# Approximate values from a learned model for possibly hypothetical materials (not calculations)

With ML-r²SCAN, we obtain for orthorhombic silver zinc molybdenum sulfide (Ag2ZnMoS4) in Pmn2_1 (remark: without LO-TO splitting) a highest zone-center phonon frequency of 408 cm-1.
With ML-r²SCAN, we obtain for crystalline V3SbN4 on amorphous ZrO2 (remark: a learned potential made the glass; this method failed a lab check) an effective work function of 4.0 eV.